Estimated by a model fitted to DFT

wurtzite AlN (space group P63mc), nearest-neighbour configuration of one W atom in place of a host Al atom and the Al monovacancy | ML-predicted HSE06 | binding energy (positive if they attract) (Fermi level at the conduction band's bottom): -0.26 eV
4H-SiC, substitutional W on the Si site adjacent to a single Mg atom replacing C | ML-estimated HSE06 | binding energy (positive if they attract) (Mg_C(-1) + W_Si(+1) → Mg_C–W_Si(0)): 2.85 eV
zinc-blende InP (space group F-43m), Be at a site normally held by In directly beside substitutional Zr on the In site | surrogate HSE06 | neutral binding energy: 1.63 eV
bixbyite Y2O3, indium atom occupying an yttrium site beside gallium in place of one oxygen atom | ML-predicted HSE06 | binding energy (positive if they attract) (Ga_O(+5) + In_Y(0) → Ga_O–In_Y(+5)): 0.82 eV
corundum (Al2O3), Ca_Al-Na_Al pair | ML-HSE06 | binding energy, neutral complex from neutral partners: 1.27 eV
zinc-blende BN, Zn atom occupying a B site beside a C_B substitution | ML-estimated HSE06 | stabilization energy of the pair in C_B(+1) + Zn_B(-1) → C_B–Zn_B(0): 1.07 eV
monoclinic HfO2, Ba_Hf-Sr_Hf pair | estimated HSE06 | energy gain upon Ba_Hf(-2) + Sr_Hf(-2) → Ba_Hf–Sr_Hf(-4): -0.38 eV
baddeleyite (ZrO2), I on O's site next to In on Zr's site | estimated HSE06 | neutral complex dissociation energy: 5.08 eV
beta-Ga2O3, Na on Ga's site next to Ti on Ga's site | ML-HSE06 | fixed-charge binding energy (q = -1): 1.19 eV
bixbyite In2O3, substitutional Na on the In site and a single Be atom replacing In on neighbouring sites | surrogate HSE06 | binding energy of the pair in charge state +1: 1.5 eV
bulk 2H-WS2, Ca_W substitution next to P in place of one S atom | surrogate HSE06 | fixed-charge binding energy for Ca_W(-1) + P_S(-1) → Ca_W–P_S(-2): -0.17 eV
diamond-cubic Ge (space group Fd-3m), P substituting for Ge immediately neighbouring the Li_i defect | ML-predicted HSE06 | binding energy when E_F lies at the conduction band's bottom: 0.02 eV
Hf0.5Zr0.5O2 in hafnia's polar orthorhombic form, with Hf and Zr in alternate (001) planes, nearest-neighbor pair of Si in place of one Zr atom and a Na atom occupying a Zr site | ML-predicted HSE06 | equilibrium binding energy at mid-gap: 0.78 eV
zinc-blende GaAs, Ni_Ga-S_As complex | ML-predicted HSE06 | binding energy (positive if they attract) (Fermi level at mid-gap): 0.53 eV
2H-WSe2, Cl on Se's site next to La on W's site | ML-estimated HSE06 | binding energy in the neutral charge state: 2.07 eV
tetragonal SrTiO3 (space group I4/mcm), Ca_Ti-Te_O pair | ML-predicted HSE06 | energy released by the reaction Ca_Ti(-2) + Te_O(+4) → Ca_Ti–Te_O(+2): 0.9 eV
CuAu-I ordered InGaAs2, substitutional N on the As site adjacent to the Sn-on-In substitution, an ordered alloy | estimated HSE06 | complex binding energy with E_F at mid-gap: -0.16 eV
zincite (ZnO), Co interstitial paired with a Li_i interstitial | estimated HSE06 | binding energy, neutral complex from neutral partners: -0.4 eV
α-quartz SiO2, Cu_i interstitial paired with an extra, interstitial Fe atom | estimated HSE06 | binding energy (positive if they attract) (Cu_i(+1) + Fe_i(0) → Cu_i–Fe_i(+1)): 0.5 eV
rutile SnO2, Al_Sn-Cd_Sn pair | ML-estimated HSE06 | binding energy (positive if they attract) (Al_Sn(-1) + Cd_Sn(-1) → Al_Sn–Cd_Sn(-2)): 0.18 eV
InGaZnO4 (space group P2/m), first-neighbour pair formed by an interstitial H atom and Be on the Zn sublattice, an ordered alloy | ML-estimated HSE06 | complex binding energy for total charge +1: 0.36 eV
wurtzite GaN (space group P63mc), O on the N sublattice and a single C interstitial side by side | ML-HSE06 | energy released by the reaction O_N(+1) + C_i(+2) → O_N–C_i(+3): -1.36 eV
ZnTe (space group F-43m), C_Te-Cl_i complex | ML-estimated HSE06 | charge-conserving binding energy for C_Te(0) + Cl_i(+1) → C_Te–Cl_i(+1): 1.03 eV
rhombohedral perovskite LaAlO3, nearest-neighbour pair of the Hf-on-La substitution and the Ca-on-La substitution | ML-HSE06 | neutral complex dissociation energy: 4.84 eV
zinc-blende CdTe (space group F-43m), substitutional Fe on the Cd site immediately neighbouring a single H interstitial | estimated HSE06 | fixed-charge binding energy (q = -1): 0.28 eV
MgO (space group Fm-3m), Zr_Mg-H_i pair | surrogate HSE06 | binding energy for E_F pinned at mid-gap: -0.82 eV
cubic Sc2O3 (space group Ia-3), La_Sc-N_O complex | ML-HSE06 | energy gain upon La_Sc(0) + N_O(0) → La_Sc–N_O(0): 0.13 eV
β-Si3N4, complex of cadmium substituting for silicon and the silicon vacancy | ML-estimated HSE06 | complex binding energy, Cd_Si(-2) + v_Si(-2) → Cd_Si–v_Si(-4): -0.98 eV
diamond, single Be atom replacing C and Mo substituting for C on neighbouring sites | ML-HSE06 | binding energy for all-neutral constituents: 7.66 eV
silicon, complex of Au occupying one Si site and the Zn-on-Si substitution at nearest-neighbour separation | surrogate HSE06 | binding energy (Fermi level at the valence band's top): 1.62 eV
alpha-SnO, V_O vacancy beside As on the Sn site | ML-predicted HSE06 | binding energy for all-neutral constituents: 0.54 eV
zinc-blende SiGe, nearest-neighbor pair of an extra, interstitial Na atom and substitutional Sb on the Si sublattice, an ordered alloy | ML-HSE06 | binding energy (positive if they attract) (Sb_Si(+1) + Na_i(+1) + 2 e⁻ → Sb_Si–Na_i(0)): 0.1 eV